In0.875Ga0.125As/GaAs0.4375Sb0.5625 on GaAs(001) was studied in ML-HSE06+SOC, where its predicted bandgap of In0.875Ga0.125As equals 0.388 eV. In0.25Ga0.75As0.4375P0.5625/Ga0.6875Al0.3125As on a (001) GaAs substrate was studied in ML-HSE06+SOC, where its predicted bandgap of In0.25Ga0.75As0.4375P0.5625 equals 1.60 eV. GaSb0.6875As0.3125/Al0.25In0.75P on a (001) In0.25Al0.75As substrate was studied in ML-HSE06+SOC, where its predicted bandgap of GaAs0.3125Sb0.6875 equals 0.69 eV. Within ML-HSE06+SOC, Ga0.8125In0.1875N/Ga0.875Al0.125N on a (0001) Al0.0625Ga0.9375N substrate is found to have a predicted bandgap of In0.1875Ga0.8125N of 2.43 eV. Within ML-HSE06+SOC, Al0.5Ga0.5As0.625Sb0.375/AlSb0.0625As0.9375 on a (001) InP substrate is found to have a predicted bandgap of Al0.5Ga0.5As0.625Sb0.375 of 1.37 eV. Within ML-HSE06+SOC, Al0.9375Ga0.0625As0.125Sb0.875/AlSb0.6875As0.3125 on a (001) InP substrate is found to have a predicted bandgap of Al0.9375Ga0.0625As0.125Sb0.875 of 1.19 eV. Within ML-HSE06+SOC, Al0.125Ga0.875As0.5Sb0.5/Zn0.625Hg0.375Se on a (001) InP substrate is found to have a predicted bandgap of Al0.125Ga0.875As0.5Sb0.5 of 0.91 eV. Within ML-HSE06+SOC, In0.1875Al0.625Ga0.1875As/Ga0.5In0.5P on a (001) GaAs substrate is found to have a predicted bandgap of In0.1875Al0.625Ga0.1875As of 1.85 eV.